ML estimates (not calculations).

[ML-r2SCAN meta-GGA] Sr₃(NbO₄)₂ in R-3m, no. 166: ε_inf = 3.44
[ML-r2SCAN meta-GGA] Ba4V2O4(Se2O5)(SeO3)4 in Fdd2: clamped-ion permittivity ε_∞ computed with the r2SCAN functional = 3.39
[ML-HSE06 hybrid DFT] Bi₇Nb₃O₁₈ in P1, no. 1: ε_inf = 5.53
[ML-r2SCANh] Sr₃Y₃ScGe₂O₁₃ in Cmc2₁, no. 36: ε_inf = 3.42
[ML-r2SCAN meta-GGA] K₂Ca₄Si₈O₂₁ in P-1, no. 2: ε_inf = 2.56
[ML-HSE06 hybrid DFT] K2ZnSnSe4 in I-42m: ε_inf = 5.18
[ML-HSE06 hybrid DFT] Mg4Sc2B12O25 in C2/m: ε_inf = 2.75
[ML-r2SCAN meta-GGA] Sr₂ZrTiO₆ in Fm-3m, no. 225: clamped-ion permittivity ε_∞ computed with the r2SCAN functional = 4.83
[ML-r2SCAN meta-GGA] BaZnBe₂(BO₃)₂F₂ in P-3, no. 147: ε_inf = 2.89
[ML-r2SCANh] KGdTa₄O₄F₁₆ in Pnn2, no. 34: ε_inf = 2.37
[ML-r2SCAN meta-GGA] Dy₃InSe₆ in Pnnm, no. 58: clamped-ion permittivity ε_∞ computed with the r2SCAN functional = 8.9
[ML-r2SCAN and r2SCAN+rVV10] NaCuHfS₃ in Cmcm, no. 63: ε_inf = 7.07
[ML-r2SCAN meta-GGA] YLaO2Se in Cmc21: ε_inf = 5.14
[ML-HSE06 hybrid DFT] Fr₂NaGaF₆ in P-31c, no. 163: ε_inf = 2.26
[ML-r2SCAN meta-GGA] cubic pyrochlore Ca₂Ta₂O₇: ε_inf = 4.51
[ML-r2SCAN meta-GGA] CaRuO4 in P-1: clamped-ion permittivity ε_∞ computed with the r2SCAN functional = 5.26
[ML-HSE06 hybrid DFT] Sr(ClO4)2 in Fddd: ε_inf = 2.38
[ML-r2SCAN and r2SCAN+rVV10] Cs2SnAs2 in Ibam: ε_inf = 5.85
[ML-HSE06 hybrid DFT] A-site-ordered perovskite PrCu₃Fe₄O₁₂: ε_inf = 7.60
[ML-r2SCAN and r2SCAN+rVV10] BaHgSnSe₄ in Ama2, no. 40: ε_inf = 6.46
[ML-HSE06 hybrid DFT] Zn₆Te₂Se₃S in P321, no. 150: ε_inf = 6.59
[ML-r2SCAN meta-GGA] Ca₂InO₂N in Cmc2₁, no. 36: ε_inf = 4.30
[ML-r2SCAN meta-GGA] LiMgP in F-43m, no. 216: clamped-ion permittivity ε_∞ computed with the r2SCAN functional = 6.30
[ML-r2SCAN meta-GGA] BaSrCeZrO₆ in P1, no. 1: clamped-ion permittivity ε_∞ computed with the r2SCAN functional = 4.58
[ML-r2SCAN+U and HSE06] Cs₂RbCrF₆ in R-3m, no. 166: ε_inf = 2.24
[ML-HSE06 hybrid DFT] P2O5 in Cc: ε_inf = 2.44
[ML-HSE06 hybrid DFT] CsZn₄Sb₃O₁₂ in R3, no. 146: ε_inf = 3.43
[ML-r2SCAN+U and HSE06] Ca3MgMnO6 in R-3c: ε_inf = 3.98
[ML-r2SCAN+U and HSE06] Ca₄Ti₃IrO₁₂ in P4/m, no. 83: ε_inf = 5.56
[ML-r2SCAN meta-GGA] Ca₂HfPbO₆ in Pnma, no. 62: ε_inf = 4.50
[ML-HSE06 hybrid DFT] Ca2AlVO5 in Cm: ε_inf = 3.72